Within ML-r2SCAN+rVV10, I41/amd Zr9S2(001) on Fm-3m Pt(111) (remark: this method failed a lab check) is found to have a work of separation of 5.63 J/m².
Within ML-r2SCAN+rVV10, a TbMg(110)/LaCuOS(102) stack, coincidence cell 3 (remark: this method failed a lab check) is found to have a work of separation of 1.65 J/m².
Within ML-r2SCAN+rVV10, a Pt2Ge(10-10)/Mo(100) stack (remark: this method failed a lab check) is found to have a work of separation of 4.52 J/m².
a Ti8C5(0001)/SnSe(010) (Cmcm) stack was studied in ML-r2SCAN+rVV10 (remark: this method failed a lab check), where its work of separation equals 2.82 J/m².
a MgSiN2(010)/CaGe2O5(10-1) stack, coincidence cell 2 was studied in ML-r2SCAN+rVV10 (remark: this method failed a lab check), where its work of separation equals 2.01 J/m².
a SrMoO4(101)/ThOS(001) stack was studied in ML-r2SCAN+rVV10 (remark: this method failed a lab check), where its work of separation equals 0.49 J/m².
Within ML-r2SCAN+rVV10, a Cu(100)/BaHCl(001) stack (remark: this method failed a lab check) is found to have a work of separation of 0.55 J/m².
Fm-3m NaF(100) on Pmn21 Cu2MgSiSe4(010) was studied in ML-r2SCAN+rVV10 (remark: this method failed a lab check), where its work of separation equals 0.27 J/m².
P4/mmm MnPt(001) on Cmc21 Ge2ON2(110) was studied in ML-r2SCAN+rVV10 (remark: this method failed a lab check), where its work of separation equals 2.56 J/m².
Within ML-r2SCAN+rVV10, a TiO2(101) (I41/amd)/PbSe(100) stack (remark: this method failed a lab check) is found to have a work of separation of 0.40 J/m².
R3c BiAlO3(11-20) on Cmcm VB(001) was studied in ML-r2SCAN+rVV10 (remark: this method failed a lab check), where its work of separation equals 3.31 J/m².
Within ML-r2SCAN+rVV10, an AlAs(111)A/Cu(100) stack, coincidence cell 4 (remark: this method failed a lab check) is found to have a work of separation of 2.05 J/m².
Within ML-r2SCAN+rVV10, a Pd3S(001)/GaSb(110) stack (remark: this method failed a lab check) is found to have a work of separation of 1.90 J/m².
Within ML-r2SCAN+rVV10, a Hf(10-11)/GeSb2Te4(0001) stack (remark: this method failed a lab check) is found to have a work of separation of 2.24 J/m².
a Mg2V2O7(001)/SnSe(100) (Pnma) stack was studied in ML-r2SCAN+rVV10 (remark: this method failed a lab check), where its work of separation equals 0.28 J/m².
Within ML-r2SCAN+rVV10, an AgInS2(101)/SrF2(111) stack (remark: this method failed a lab check) is found to have a work of separation of 0.46 J/m².
a Ca2PI(10-14)/BP(100) stack, coincidence cell 2 was studied in ML-r2SCAN+rVV10 (remark: this method failed a lab check), where its work of separation equals 1.27 J/m².
a SiS2(100)/cubic ZnS(110) stack was studied in ML-r2SCAN+rVV10 (remark: this method failed a lab check), where its work of separation equals 0.17 J/m².
an AlB2(10-12)/cubic HfO2(110) stack was studied in ML-r2SCAN+rVV10 (remark: this method failed a lab check), where its work of separation equals 1.96 J/m².
a Zr2Si(001)/MoSi2(001) stack was studied in ML-r2SCAN+rVV10 (remark: this method failed a lab check), where its work of separation equals 4.41 J/m².
Within ML-r2SCAN+rVV10, a RbF(100)/AgBr(100) stack (remark: this method failed a lab check) is found to have a work of separation of 0.37 J/m².
Within ML-r2SCAN+rVV10, Fm-3m LiF(100) on Fm-3m HgF2(110) (remark: this method failed a lab check) is found to have a work of separation of 0.58 J/m².
Within ML-r2SCAN+rVV10, a PrH2(111)/ferroelectric orthorhombic HfO2(100) stack (remark: this method failed a lab check) is found to have a work of separation of 1.57 J/m².
a BiAlO3(11-20)/BaF2(110) stack was studied in ML-r2SCAN+rVV10 (remark: this method failed a lab check), where its work of separation equals 0.84 J/m².